Calculated results with some random noise added

| compound | space group | case | method | remark | result |
|---|---|---|---|---|---|
| zinc blende aluminum arsenide | F-43m, cubic | silicon-vacancy pair (Si_Al–V_Al) | approximate HSE | Si_Al–v_Al can rearrange into a lower defect | E(0/1-) - E_VBM 0.56 eV |
| α-Al2O3 | R-3c | C on Al's site next to La on Al's site | approximate HSE | C_Al–La_Al(-4) has rearranged away from the named sites; the host may rearrange around C_Al–La_Al(-4); C_Al–La_Al(-4) may not be converged; the host may rearrange around C_Al(-3) | binding energy (isolated defects minus complex) for (C_Al-La_Al) (q = -4) from C_Al (q = -3) + La_Al (q = 0) + e⁻ 2.37 eV |
| 4H-silicon carbide | P63mc, hexagonal | phosphorus-titanium pair (P_Si–Ti_Si) | approximate HSE | - | binding energy (isolated defects minus complex) for Fermi energy at the conduction band edge 0.72 eV |
| zinc-blende InP | F-43m | Cd on In's site next to a vacancy of P | approximate HSE | at or just beyond a band edge in HSE06 | E(0/1-) - E_VBM 1.18 eV |
| baddeleyite (zirconia) | - | niobium-strontium pair (Nb_Zr–Sr_Zr) | approximate HSE | the host may rearrange around Sr_Zr(0) | binding energy (isolated defects minus complex) for neutral pair from neutral constituents 2.68 eV |
| zinc-blende CdTe | F-43m | Na on Cd's site next to interstitial H | approximate HSE | - | binding energy (isolated defects minus complex) for neutral pair from neutral constituents 2.24 eV |
| germanium dioxide (GeO2) | P3121, trigonal | diffusion of the N_O-V_O complex, α-quartz, singly positive | approximate HSE | r2SCAN's barrier changed by -0.34 eV from the smaller supercell to the larger, so it may not be converged in the cell's size; In r2SCAN a form with the empty site further from the guest, or the host further rearranged, lies up to 1.4 eV below the lowest compact form; The r2SCAN search in 243 sites also met a path whose top is at only about 2.0 eV | barrier to long-range migration in three dimensions 3.29 eV |
| cubic boron nitride | - | magnesium-vacancy pair (Mg_B–V_B) | approximate HSE | Mg_B–v_B(0) can rearrange into a lower defect; Mg_B–v_B can rearrange into a lower defect | binding energy (isolated defects minus complex) for (Mg_B-V_B) (q = 0) from Mg_B (q = 0) + V_B (q = 0) 1.09 eV |
| calcium fluoride (CaF2) | Fm-3m, cubic | bromine hopping between interstitial positions, fluorite-type, singly positive | approximate HSE | - | barrier to long-range migration in three dimensions 0.99 eV |
| C-type scandium oxide | - | nitrogen-silicon pair (N_O–Si_Sc) | approximate HSE | - | E(1+/0) - E_VBM 2.02 eV |
| cubic diamond (carbon) | - | aluminum-hydrogen pair (Al_C–H_i) | approximate HSE | - | E(0/1-) - E_VBM 4.44 eV |
| α-quartz SiO2 | P3221 | Sn on Si's site next to interstitial F | approximate HSE | Sn_Si–F_i can rearrange into a lower defect | E(0/1-) - E_VBM 1.85 eV |
| titanium dioxide (TiO2) | I41/amd, tetragonal | cobalt hopping between interstitial positions, anatase, triply positive, unpaired electrons: 2 | approximate r²SCAN | - | barrier to long-range migration in three dimensions 1.15 eV |
| hexagonal La2O3 | P-3m1 | Ge on La's site next to Zr on La's site | approximate HSE | - | binding energy (isolated defects minus complex) for (Ge_La-Zr_La) (q = +2) from Ge_La (q = +1) + Zr_La (q = +1) 0.43 eV |
| tungsten diselenide (WSe2) | P63/mmc, hexagonal | silicon hopping between interstitial positions, bulk 2H, net charge 0 | approximate r²SCAN | - | Em in the (0 0 1) plane 1.39 eV |
| ferroelectric orthorhombic hafnium oxide | - | carbon-magnesium pair (C_O–Mg_Hf) | approximate HSE | - | binding energy (isolated defects minus complex) for (C_O-Mg_Hf) (q = +1) from C_O (q = +3) + Mg_Hf (q = -2) 2.3 eV |